Estimates for ideal, clean interfaces

{"formula": "α-Al (111)/fcc Pt (100) interface", "xc": "ML-estimated r2SCAN+rVV10", "work of separation (WoS) [J m-2]": 5.3}
{"formula": "I41md NbP(101) on Fm-3m CdF2(111)", "xc": "ML-estimated r2SCAN+rVV10", "remark": "this method failed a lab check: work of separation", "work of separation (WoS) [J m-2]": 1.2}